# Values estimated by a neural network (not first-principles results)

rhombohedral InAu3S2 (R-3m, no. 166) was studied in ML-r2SCAN+rVV10, where its longitudinal sound speed equals 2.47 km/s.
monoclinic Ni3Ir (C2/m, no. 12) was studied in ML-DFT (r2SCAN), where its longitudinal sound speed equals 5.54 km/s.